Approximate values: calculated results with some random noise added.

Approximate PBE0 (0/-) acceptor level above the valence band for Ca on Al's site next to Zr on Al's site in wurtzite AlN (P63mc): about 5.63 eV.
Based on approximate PBE0, the (2-/3-) triple acceptor level above the valence band for a complex of a Na-on-Mg substitution and a missing Mg atom in periclase (magnesium oxide) is estimated at about 1.83 eV.
Next is W on Hf's site in HfZrO4 (Pc, an ordered alloy) (remark: some electrons of W_Hf(-3) may be the host's own), where approximate HSE06 hybrid DFT puts the (-/3-) transition level above the valence band at about 4.31 eV.
We consider a complex of a Si-on-In substitution and a missing P atom in zinc-blende indium phosphide (F-43m, no. 216), for which the approximate r2SCAN meta-GGA (+/0) donor level above the valence band is 0.2 eV.
Estimated (4+/3+) transition level above the valence band for a complex of an In-on-Sn substitution and a N-on-O substitution in rutile tin dioxide (remark: In_Sn–N_O(+4) may not be converged) (approximate r2SCAN meta-GGA): about 0.40 eV.
Result for a complex of a Ga-on-Al substitution and a missing N atom in wurtzite aluminum nitride, approximate PBE0 level, (+/0) donor level above the valence band: about 4.44 eV.
For the (-/3-) transition level above the valence band for a complex of a Mg-on-Al substitution and a missing O atom in alpha-alumina (R-3c, no. 167) (remark: at or just beyond a band edge in HSE06), the approximate HSE06 hybrid DFT value is 8.0 eV.
In the case of a complex of a W-on-Mo substitution and a H interstitial defect in 2H-molybdenum disulfide (P6<sub>3</sub>/mmc, no. 194), the (+/0) donor level above the valence band from approximate r2SCAN meta-GGA is 0.80 eV.
With exchange and correlation described by approximate r2SCAN meta-GGA, the (0/2-) transition level above the valence band for a native O interstitial in sapphire (alumina) is 3.58 eV.
Entry for a complex of a W-on-Hf substitution and an Y-on-Zr substitution in HZO (HfZrO<sub>4</sub>) (Pc, no. 7, an ordered alloy): approximate PBE0 (+/0) donor level above the valence band = about 3.32 eV.
The approximate r2SCAN meta-GGA (0/2-) transition level above the valence band for Sc on Hf's site next to interstitial H in HfO2 (Pca21) is about 4.17 eV.
